Estimates, from a fitted model

# ML-estimated elastic constant C44 [GPa]
Lu0.5Dy0.5, 27.7
Al0.955Ni0.045, 38.8
NbDyV, 21.4
Ca10Si8NiO27, 46.4
Mn0.882Pb0.098Mg0.01Ca0.01CO3, 40.6
GdS4F19, 5.1
Rb2AgBiCl6, 7.9
CaIF, 13.2
LaYbSi3Pd7, 55
Ti0.38V0.62, 34.1
Cu0.07Pt0.93, 86
LuNi2B2P (I4/mmm), 81
Zr0.18Fe0.82, 85
YbNi, 30.3
Ce0.8Zr0.2, 25.2
Cs2KAuBr6, 5.8
Ti5Pb3, 36.8
Zr0.95Sn0.05O2, 83
Ti1.6Ni0.4, 43.8
Ti0.16V0.84, 44.6
MgO9P2Pb3, 41.9
AsC2, 8.1
SrRu2 (Fd-3m), 35.9
Ta2.94Pt0.06Tl, 52
Er15Si26 (I-42d), 59
PN, 29.8
Mg0.9Sr0.1O2H2, 21.5
Mn0.4Co0.6, 123
Rb2CuBiBr6, 8.2
Al0.92Ga0.08, 32.2
Cd0.9Mg0.1Au, 31.0
TaRhSe4 (P42/mnm), 18.0